Machine-learning estimates, not calculations

compound, method, remark, work of separation [J/m²]
Bi12GeO20(110) on a ScAlO3(100) substrate, estimated r2SCAN+rVV10, -, 1.2
Fm-3m Al(110) on Fm-3m Co2FeSi(111), estimated r2SCAN+rVV10, -, 4.2
NiAl(110) on a Te3SeO8(001) substrate, estimated r2SCAN+rVV10, this method failed a lab check: work of separation, 0.5
TbHg(100) on a PdCoO2(0001) substrate, estimated r2SCAN+rVV10, -, 5.3
Sr4As2O(001) on a TiS3(001) substrate, estimated r2SCAN+rVV10, -, 0.7
Ni2In3(01-11) on a LiGa(111) substrate, estimated r2SCAN+rVV10, -, 1.4
Fm-3m Al(111) on R-3m KNdS2(10-14), estimated r2SCAN+rVV10, this method failed a lab check: work of separation, 0.6
W2B(001) on an AlAs(110) substrate, estimated r2SCAN+rVV10, this method failed a lab check: work of separation, 2.9
SrTiN2(001) on a Li2PdO2(001) substrate, estimated r2SCAN+rVV10, -, 1.4
Th(111) on a PtGe2(010) substrate, estimated r2SCAN+rVV10, -, 2.7
Ta(100) on a NiAl(110) substrate, estimated r2SCAN+rVV10, -, 3.7
hexagonal NbN(10-11) on a MnIr(112) substrate, estimated r2SCAN+rVV10, -, 4.2
Pm-3m LaCd(111) on P-6m2 WN(10-10), estimated r2SCAN+rVV10, -, 2.2
Re(0001) on ReB2(10−10) (rhenium diboride structure), estimated r2SCAN+rVV10, "this method has passed no lab check, and failed one on pairs that react", 5.2
I4/mmm In(101) on P3121 GaAsO4(0001), estimated r2SCAN+rVV10, this method failed a lab check: work of separation, 1.2
YH2(111) on a Co2AlSi2(01-11) substrate, estimated r2SCAN+rVV10, -, 1.9
Im-3m V(111) on P21/c Co2Al9(101), estimated r2SCAN+rVV10, -, 4.2
film of Mo(110) on VN(001), estimated r2SCAN+rVV10, "this method has passed no lab check, and failed one on pairs that react", 2.9
P63/mmc Nd(0001) on Pnnm Pd2B(010), estimated r2SCAN+rVV10, -, 3.2
Pm-3m TbHg(111) on Pm-3m CoGa(111), estimated r2SCAN+rVV10, -, 3.3
Ag(110) on a TaRu(110) substrate, estimated r2SCAN+rVV10, -, 2.8
Al(110) on a ZrAl3(001) substrate, estimated r2SCAN+rVV10, -, 2.2
Im-3m Fe(110) on I41md NbP(101), estimated r2SCAN+rVV10, -, 4.1
Nb4O5(100) on a Pt2Si3(10-10) substrate, estimated r2SCAN+rVV10, -, 2.7